# Machine-learning estimates for possibly hypothetical materials (not calculations)

When LuBiO3 (Pnma) is calculated with ML-HSE, the electronic contribution to the dielectric constant is 5.04.